| crystal | symmetry | case | theory | remark | result |
|---|---|---|---|---|---|
| monolayer PbI2 on RuAl(110) | - | - | ML-r²SCAN+rVV10 | - | Wad (unrelaxed) 1.2 J m-2 |
| C₅H₅CuBrN₃O₂ | P2₁/c | - | ML-r²SCAN+rVV10 | - | hole effective mass 7 m_e |
| interface between ErGa₃ and InAs (001) | - | - | ML-r2SCAN meta-GGA | - | interfacial energy γ 0.0 J m-2 |
| O₃PdZn | C2/m | - | ML-r2SCAN meta-GGA | without LO-TO splitting | maximum zone-center phonon frequency (no LO-TO splitting) 657 cm-1 |
| amorphous TeO₂–SiO₂ (77 mol% TeO₂, 23 mol% SiO₂) | - | - | ML-r²SCAN+rVV10 | a learned potential made the glass | density (d) 5.0 g/cc |
| Ge–In₀.₁₂₅Ga₀.₈₇₅As₀.₆₈₇₅Sb₀.₃₁₂₅ heterointerface on a (001) GaAs substrate | - | - | ML-HSE06+SOC | this method failed a lab check | CBO (In₀.₁₂₅Ga₀.₈₇₅As₀.₆₈₇₅Sb₀.₃₁₂₅ relative to Ge) 0.0 eV |
| amorphous Ni81Mg8Si11 | - | - | ML-r2SCAN meta-GGA | a learned potential made the glass; the modulus is about 15% above a fully relaxed glass's | Young's modulus E 119 GPa |
| PbGe53 | F-43m | - | ML-r2SCAN meta-GGA | - | ΔHf 0.0 eV/atom |
| Cd₅OS₄ | I4̄ | neutral missing sulfur atom, in the sulfur-rich limit | ML-r²SCAN+rVV10 | - | defect formation enthalpy ΔHf 2.6 eV |
| monolayer PdSe2 on VSe2 | - | - | ML-r²SCAN+rVV10 | - | Wad (unrelaxed) 0.3 J m-2 |
| HgMoO₄ | I4₁/amd | iron dopant on a molybdenum site | an ML model of the study of a defect (r²SCAN, against HSE06's band edges, with one trapped carrier's self-interaction removed) | further charges may be stable | mid-gap defect formation energy in the most favourable chemical-potential limit 3.2 eV |
| CrF₆In | C2/m | - | ML-r²SCAN+U | - | hole effective mass 12 m_e |
| interface between NbPd₃ and F-terminated diamond (001) | - | - | ML-r²SCAN with HSE06 band edges | this method failed a lab check | n-type barrier height 1.0 eV |
| AgAlS₂ (101) (I4̄2d) covered by CaF₂ (110) (Fm3̄m) | - | - | ML-r²SCAN+rVV10 with HSE06 band edges | - | VBO (CaF₂ relative to AgAlS₂) -4.3 eV |
| BaGa₂O₄ | P6₃/mcm | - | ML-r2SCAN meta-GGA | - | ion-clamped dielectric constant 3.3 |
| Ba₃V₂O₈ (011̄2) (R3̄m) covered by NaBr (100) (Fm3̄m) | - | - | ML-r²SCAN+rVV10 with HSE06 band edges | - | VBO (NaBr relative to Ba₃V₂O₈) 0.8 eV |
| BaCa₅O₁₁Ta₂ | P2₁ | - | ML-r2SCAN meta-GGA | - | average LTC at room temperature excluding isotope scattering, from r2SCAN Boltzmann transport calculations 1.8 W/m-K |
| a-ZrO₂ with a Ta₃Fe metal gate | - | - | ML-r2SCAN meta-GGA | a learned potential made the glass; this method failed a lab check | effective work function of the metal on the dielectric 3.9 eV |
| Bi₂Cs₂KTl | Ibam | potassium vacancy migration, ion charge: 3, path: the easiest | ML-r²SCAN+rVV10 on a learned potential's paths | - | Em 0.6 eV |
| AuDyTi₂ (112) | P4/mmm | - | ML-RPBE | - | RPBE adsorption energy of H -0.9 eV |
| two-layer BaCl₂O₄ | - | - | ML-r²SCAN+rVV10 | this method failed a lab check | W_sep 0.32 J m-2 |
| P-4m2 AlGaAs2(100) [zincblende (110)] on F-43m InP(110), fit 2 | - | - | ML-r²SCAN+rVV10 with HSE06 band edges | - | VBO (AlGaAs₂ relative to InP) 0.2 eV |
| Cmcm TiSi2(010) on Fdd2 Tl3P4(110) | - | - | ML-r²SCAN+rVV10 with HSE06 band edges | this method failed a lab check | n-type barrier height 0.4 eV |
| amorphous 37.1Y₂O₃–48.5SiO₂–8.3Sc₂O₃–6.1Al₂O₃ (mol%) | - | - | ML-r2SCAN meta-GGA | a learned potential made the glass | estimated band gap including tail states 4.5 eV |
| a-Ti₀.₆Hf₀.₄O₂/GaAs | - | - | ML-r²SCAN with hybrid band edges | a learned potential made the glass; this method failed a lab check | electron injection barrier 0.9 eV |
| KBaZrTaO6 | F-43m | - | ML-r2SCAN meta-GGA | - | G 115 GPa |
| AgS₂Sm | R3̄m | samarium-on-silver antisite, at the allowed chemical potentials that minimize its formation energy | ML-r²SCAN with HSE06 band edges | further charges may be stable | formation energy for EF in the middle of the band gap 2.0 eV |
| Cd₃O₈Ta₂ | C2/c | 300 K | ML-r2SCAN meta-GGA | - | lattice thermal conductivity without isotope scattering 2.9 W/m-K |
| NaNiP₂Rb | Cmcm | phosphorus-on-nickel antisite | ML-DD-RSH-CAM | further charges may be stable | (1+/0) charge transition level above the VBM 0.9 eV |
| O₄TiV₃ (100) | Pm3̄m | - | an ML model of the study of adsorption in HSE06+D4 (starting from r²SCAN's structures) | - | H adsorption energy (HSE06+D4) -0.5 eV |
| two-layer CdSb₂Te₄ | - | - | ML-r²SCAN+rVV10 | this method failed a lab check | W_sep 0.32 J m-2 |
| Na3Mg4AgO11 | P21 | - | ML-r2SCAN meta-GGA | - | εs 9 |